Calculated results with some random noise added

HfSiO4 [I41/amd], migration of interstitial W, zircon-type, charge +2, unpaired electrons: 2
functional: approximate r2SCAN
migration barrier (along [0 0 1]): 1.63 eV

α-quartz SiO2, Sb on interstitial sites carrying total charge -1
functional: approximate r2SCAN
remark: r2SCAN's barrier changed by +0.34 eV from the smaller supercell to the larger, so it may not be converged in the cell's size; The lowest form's or the saddle's largest moves, in the smaller cell and then in HSE06, add up to over 0.8 Å, so HSE06's value is less sure
diffusion barrier (along [0 0 1]): 1.09 eV

ZnTe, In on interstitial sites in charge state +3, zinc-blende
functional: approximate r2SCAN
remark: In r2SCAN a form with the displaced host atom further from the guest, or the host further rearranged, lies up to 0.9 eV below the lowest compact form
hopping barrier for long-range diffusion (in all three dimensions): 0.68 eV

zinc-blende GaP, +2 state of mobile interstitial Zn
functional: approximate r2SCAN
migration barrier (in all three dimensions): 0.25 eV

Al2O3 [C2/m], interstitial Ar [0], θ-phase
functional: approximate r2SCAN
hopping barrier for long-range diffusion (along [0 1 0]): 0.26 eV

ZnSe [F-43m], mobile interstitial Cr [+1], zinc-blende, unpaired electrons: 5
functional: approximate r2SCAN
long-range migration barrier (in all three dimensions): 0.46 eV

rock-salt MgO, vacancy-assisted N on O sites (with V_O) in the -1 charge state
functional: approximate r2SCAN
migration barrier (in all three dimensions): 4.51 eV

WSe2 [P63/mmc], oxygen hopping via vacancies, bulk 2H, on Se's site, paired with a vacancy of Se, charge 0
functional: approximate r2SCAN
migration barrier (within the (0 0 1) plane): 3.48 eV

orthorhombic Si2N2O, +2 state of Ta interstitial, unpaired electrons: 3
functional: approximate r2SCAN
activation energy for migration (along [0 0 1]): 0.8 eV

YOF, Zr_i carrying total charge +4, rhombohedral
functional: approximate HSE06
remark: In r2SCAN the search met a form with two or more host atoms on other elements' sites, 3.4 eV under the path's top; The lowest form's or the saddle's largest moves, in the smaller cell and then in HSE06, add up to over 0.8 Å, so HSE06's value is less sure
migration barrier (within the (0 0 1) plane): 3.54 eV